Crystal, Space group, Theory, Real permittivity ε′ at 633 nm
Ti5Cr6SnSb2, Amm2, ML-r2SCAN meta-GGA, 4.3
ordered ScPd2Ge0.5Si0.5, #38, ML-r2SCAN meta-GGA, 4.0
Ba3Ta3Ni13Sb2As6, Pmmm, ML-r2SCAN meta-GGA, 0.5
Li18Si3Ir2Pd12, #166, ML-r2SCAN meta-GGA, -6.5
PtPd4Ir2Ni2Sc12, #165, ML-r2SCAN meta-GGA, -2.7
MoInZr7Hf3, #119, ML-r2SCAN meta-GGA, -3.9
AlIr5As2, #71, ML-r2SCAN meta-GGA, 8.2
LaHf2C, P4mm, ML-r2SCAN meta-GGA, -3.0
Bi3La4Ca2N2, #139, ML-r²SCAN+rVV10, 12.4
Zn9Cu2V3, #71, ML-r2SCAN meta-GGA, 1.1
AlInCa, #12, ML-r2SCAN meta-GGA, 3.4
Ga3Ni6VTa2, #63, ML-r2SCAN meta-GGA, 9.5
Bi8In2Zr7, #198, ML-r2SCAN meta-GGA, 7.4
GaPt3Sr2Si4, #115, ML-r2SCAN meta-GGA, -5.8
La9Mn6Ag10Au6, Pmmn, ML-r2SCAN meta-GGA, -6.2
Ba2Ca4Ga3Ni3N3, P4/mmm, ML-r2SCAN meta-GGA, 0.3